Estimates for ideal, clean interfaces

When Fm-3m Pt(100) on Cmc21 BaZnF4(010) is calculated with ML-estimated r2SCAN+rVV10 (remark: this method failed a lab check: work of separation), the work of separation is 0.52 J/m².

When a Fm3̄m ScB₁₂ (110)/Pnma YAlO₃ (100) junction is calculated with ML-estimated r2SCAN+rVV10 (remark: this method failed a lab check: work of separation), the work of separation is 2.42 J/m².

We ran ML-estimated r2SCAN+rVV10 on a Fm3̄m YH₂ (111)/Pmn2₁ Cu₃AsS₄ (010) junction (remark: this method failed a lab check: work of separation) and found that its work of separation is 2.44 J/m².

We ran ML-estimated r2SCAN+rVV10 on Cr (110) deposited on quartz-type GeO₂ (0001) (remark: this method failed a lab check: a work of adhesion's change between two substrates) and found that its work of separation is 1.66 J/m².

When a P3̄m1 SnS₂ (0001)/Pnma GeSe (100) junction is calculated with ML-estimated r2SCAN+rVV10, the work of separation is 0.32 J/m².

We ran ML-estimated r2SCAN+rVV10 on a P3̄m1 HfSe₂ (0001)/R3̄m AgScO₂ (0001) junction and found that its work of separation is 0.87 J/m².

We ran ML-estimated r2SCAN+rVV10 on a P4/mmm MnPt (101)/P3̄m1 BaMg₂Sb₂ (101̄1) junction (remark: this method failed a lab check: work of separation) and found that its work of separation is 1.36 J/m².

We ran ML-estimated r2SCAN+rVV10 on a P6/mmm VB₂ (101̄2)/F4̄3m TaRuSb (110) junction (remark: this method failed a lab check: work of separation) and found that its work of separation is 3.9 J/m².

When P63/mmc Pt2B(10-10) on P4/mmm NbIr(110) is calculated with ML-estimated r2SCAN+rVV10, the work of separation is 4.61 J/m².

When a P6₃/mmc Nb₄AlC₃ (0001)/P6₃/mmc ZrNi₃ (101̄1) junction is calculated with ML-estimated r2SCAN+rVV10, the work of separation is 5.03 J/m².

When a Pm3̄m TiRe (100)/Pm3̄m VTc (110) junction is calculated with ML-estimated r2SCAN+rVV10, the work of separation is 5.94 J/m².

We ran ML-estimated r2SCAN+rVV10 on an Immm Rb₂PtS₂ (011)/R3̄ CaSnO₃ (011̄2) junction and found that its work of separation is 0.52 J/m².

When an Im3̄m Ta (100)/Cmcm InI (001) junction is calculated with ML-estimated r2SCAN+rVV10 (remark: this method failed a lab check: work of separation), the work of separation is 1.55 J/m².

We ran ML-estimated r2SCAN+rVV10 on Cmcm SrSn(010) on I41/amd CaCrO4(110) (remark: this method failed a lab check: work of separation) and found that its work of separation is 0.93 J/m².

We ran ML-estimated r2SCAN+rVV10 on a P6₃/mmc Pt₂Si₃ (0001)/Fm3̄m Li₂O (111) junction (remark: this method failed a lab check: work of separation) and found that its work of separation is 1.26 J/m².

We ran ML-estimated r2SCAN+rVV10 on F-43m AlP(111)A on C2/c ZrMo2O8(20-1) and found that its work of separation is 1.49 J/m².

When a Cmcm BaPd (010)/Pmn2₁ Te₂SO₇ (010) junction is calculated with ML-estimated r2SCAN+rVV10 (remark: this method failed a lab check: work of separation), the work of separation is 0.87 J/m².

We ran ML-estimated r2SCAN+rVV10 on a Cmcm YGe₃ (010)/R3̄m Sr₂NI (112̄0) junction (remark: this method failed a lab check: work of separation) and found that its work of separation is 1.06 J/m².

We ran ML-estimated r2SCAN+rVV10 on a C2/c Ba₂ZnO₃ (001)/P4/nmm LaOBr (001) junction and found that its work of separation is 0.36 J/m².

We ran ML-estimated r2SCAN+rVV10 on an Im3̄m Ta (110)/Im3̄m Cs (110) junction and found that its work of separation is 0.77 J/m².

We ran ML-estimated r2SCAN+rVV10 on a Fd3̄m Pd₁₃Te₃ (100)/F4̄3m GaN (100) junction (remark: this method failed a lab check: work of separation) and found that its work of separation is 3.68 J/m².

We ran ML-estimated r2SCAN+rVV10 on an I4/mmm NbGa₃ (112)/R3̄ MgTiO₃ (011̄2) junction (remark: this method failed a lab check: work of separation) and found that its work of separation is 1.61 J/m².

When P-62m Pd2Ge(11-21) on P63/mmc Hf(10-11) is calculated with ML-estimated r2SCAN+rVV10, the work of separation is 3.91 J/m².

When a P6₃/mmc Ti (0001)/I4/mmm In (110) junction is calculated with ML-estimated r2SCAN+rVV10, the work of separation is 2.69 J/m².

We ran ML-estimated r2SCAN+rVV10 on a C2/m CuAl (001)/Fd3̄m NdMg₂ (100) junction and found that its work of separation is 2.75 J/m².

We ran ML-estimated r2SCAN+rVV10 on a Pn3̄m Ag₂O (110)/Fm3̄m PbTe (100) junction and found that its work of separation is 1.09 J/m².

When P63/mmc Zr3Al3C5(0001) on Pm-3m KZnF3(100) is calculated with ML-estimated r2SCAN+rVV10 (remark: this method failed a lab check: work of separation), the work of separation is 2.05 J/m².

We ran ML-estimated r2SCAN+rVV10 on a Fm3̄m LiI (111)/F4̄3m ZnTe (111)A junction and found that its work of separation is 0.71 J/m².

When Os (0001) deposited on TiAl-terminated Ti₃AlN (001) is calculated with ML-estimated r2SCAN+rVV10 (remark: this method has passed no lab check, and failed one on pairs that react), the work of separation is 4.76 J/m².

When a Fm3̄m Co₂MnSi (111)/Pm3̄m LaPb₃ (111) junction is calculated with ML-estimated r2SCAN+rVV10, the work of separation is 2.49 J/m².

When a Pnma GdScO₃ (001)/Pnma LaRhO₃ (100) junction is calculated with ML-estimated r2SCAN+rVV10, the work of separation is 3.5 J/m².

When an Im3̄m V (110)/P6₃/mmc PdTe (101̄1) junction is calculated with ML-estimated r2SCAN+rVV10, the work of separation is 3.28 J/m².